Properties predicted by machine learning for materials that may not exist (not first-principles results)

[ML-r2SCAN+rVV10] amorphous Hf41Sb37Te18Se4 (remark: a learned potential made the glass): density = 9.05 g/cm³
[ML-r2SCAN+D4] Zr-Bi compound ZrBi3 (space group P21/m, #11), (10-1) surface plane: surface energy σ = 0.35 J/m^2
[ML-r2SCAN] RbScO2 (space group P63/mmc), (11-20) surface: surface energy σ = 0.67 J/m^2
[ML-r2SCAN and r2SCAN+rVV10] BeSb2 (space group Pna21): electronic dielectric constant = 12.8
[ML-r2SCAN with HSE06 band edges] Hg2CuGaGe4Te6Se4 (space group I-4, #82), Ga antisite on the Cu site (remark: further charges may be stable): donor level (0/+1) above E_v = 0.74 eV
[ML-r2SCAN+rVV10] V6C5(0001) [P3112] deposited on Cu(100) [Fm-3m], fit 4 (remark: this method failed a lab check): interfacial work of separation = 4.04 J/m^2
[ML-PBEsol] Ga6Fe3Co10Si2 (space group Pm): estimated E_gap = 0.00 eV
[ML-r2SCAN+U] Co3Cu5Sr5Ca3O24 (space group P1, #1): E_form = -1.66 eV/atom
[ML-r2SCAN+rVV10 with HSE06 band edges] magnesium calcium telluride Mg2CaTe3 (space group Cc, #9), Mg vacancy, in the growth that favours it most (remark: further charges may be stable): formation energy with the Fermi level at midgap = 1.31 eV
[ML-r2SCAN] amorphous SiO2/HfO2 with an oxide layer of 50% Ce and 50% V, at 3.6×10¹⁴ cations/cm² (remark: a learned potential made the glass; this method failed a lab check; the HfO2 is largely crystalline): ΔVt = -0.439 V
[ML-r2SCAN] amorphous Hf74Al19Ta7 oxide (remark: a learned potential made the glass): total dielectric constant (electronic + ionic) = 17.5
[ML-r2SCAN with HSE06 band edges] Sr5Ge3O11 (space group P-1, #2), O vacancy, in the growth that favours it most (remark: further charges may be stable): formation energy with the Fermi level at midgap = 0.45 eV
[ML-RPBE] Zr-Al-Dy compound Zr2Al3Dy4 (space group P63/mmc, #194), (11-20) surface plane: hydrogen adsorption energy calculated with the RPBE functional = -0.98 eV
[ML-r2SCAN with HSE06 band edges] Ru/GaN(000-1) Schottky contact (remark: this method failed a lab check): n-type SBH = 1.31 eV
[ML-r2SCAN+rVV10] La2BiO2(103) [I4/mmm] deposited on Ga2O3(0001) [R-3c] (remark: this method failed a lab check): interfacial work of separation = 1.59 J/m^2
[ML-r2SCAN] Cr-Mn-Sn compound Cr2MnSn5 (space group I4/mmm, #139): Drude plasma frequency = 3.59 eV